These calculated values have been blurred a little, so none is exact

[approximate HSE06] anatase titanium dioxide [#141], Sb hopping between interstitial positions, +5 charge state (remark: In r2SCAN a form with the displaced host atom further from the guest, or the host further rearranged, lies up to 0.4 eV below the lowest compact form): 3D migration energy barrier E_m = 1.95 eV
[approximate HSE06] InP [F-43m], Zr migration by the vacancy mechanism, zinc-blende, on In's site, paired with a vacancy of In, charge -2: 3D migration energy barrier E_m = 1.19 eV